Predictions of a model fitted to DFT for real and hypothetical materials.

compound	symmetry	case	method	remark	result
GaTe monolayer contacted by Mg(0001)	-	-	ML-r²SCAN+rVV10	-	unrelaxed work of separation 0.23 J/m²
Zn3Ca3Te2O12 garnet	-	substitutional Li on the Zn site	ML-HSE06	further charges may be stable	transition level above valence band (+1/0) 0.41 eV
La2O3-doped SiO2 glass (19 mol% La2O3)	-	-	ML-r²SCAN+rVV10	a learned potential made the glass	density 3.81 g/cm³
Y8Rh5N12	C2/m	-	ML-PBEsol	-	phonon-limited resistivity at 300 K 125 μΩ cm
largely disordered Tl3Ti on amorphous SiO2	-	-	ML-r2SCAN	a learned potential made the glass	unrelaxed work of separation 0.43 J/m²
(021) monoclinic CeRb3F7 surface	Cm, no. 8	-	ML-r2SCAN	-	surface energy 0.25 J/m²
CrSnMoO6	C2/m	-	ML-HSE06	-	electronic permittivity 5.63
hexagonal CdS	P63mc, no. 186	substitutional Ag on the Cd site	ML-r²SCAN+rVV10 with HSE06 band edges	further charges may be stable	transition level above valence band (0/-1) 0.81 eV
(001) orthorhombic CaTlI3 surface	Cmcm, no. 63	from the bulk band edges	ML-r²SCAN+rVV10	-	ionization energy 6.42 eV
amorphous La62Al28Hf10 oxide	-	-	ML-r²SCAN+rVV10	a learned potential made the glass	density 5.91 g/cm³
Al0.625In0.375P/Hg0.3125Zn0.0625Cd0.625S interface on a (001) Si substrate	-	-	ML-HSE06 with spin–orbit coupling	this method failed a lab check	electron barrier from the first layer into the second -0.87 eV
rhombohedral InDy2TlSe4	R-3m, no. 166	-	ML-r²SCAN and r²SCAN+rVV10	-	electronic permittivity 8.1
PtSi(101) (Pnma) on a ZrO2(001) (P42/nmc) substrate	-	-	ML-r²SCAN+rVV10	this method failed a lab check	work of separation 1.08 J/m²
monoclinic Tl2Al3MnGeTe8	P2, no. 3	-	ML-r²SCAN+rVV10	-	formation energy -0.41 eV per atom
LaNbO4(010) (C2/c) on a GaSe(0001) (P63/mmc) substrate	-	-	ML-r²SCAN+rVV10	this method failed a lab check	work of separation 0.34 J/m²
orthorhombic AlTeF	Pbca, no. 61	-	ML-HSE06	-	estimated band gap 3.30 eV
InSe monolayer contacted by HfN(100)	-	-	ML-r²SCAN+rVV10 with HSE06 band edges	this method failed a lab check	electron barrier 0.43 eV
(100) orthorhombic CuYCaO3 surface	Pbcm, no. 57	-	ML-r²SCAN+U	-	ionization energy 4.19 eV
cubic GaRuNiCr	F-43m, no. 216	-	ML-r2SCAN	-	plasma frequency 2.35 eV
Bi3Nb/amorphous ZrO2 gate stack	-	-	ML-r2SCAN	a learned potential made the glass; this method failed a lab check	effective work function 4.36 eV
tetragonal CdK2GeTe4	I-4, no. 82	substitutional I on the Te site	ML-HSE06	further charges may be stable	transition level above valence band (0/-1) 1.10 eV
tetragonal SnAl2MgLa12	P4mm, no. 99	-	ML-r2SCAN	-	plasma frequency 2.53 eV
RbLuSb2O7	Imma	-	ML-HSE06	-	electronic permittivity 3.45
(112) tetragonal PrSbO4 surface	I41/amd, no. 141	-	an ML model of the study of adsorption in HSE06 (starting from r²SCAN's structures)	-	adsorption energy of CO by HSE06 -0.46 eV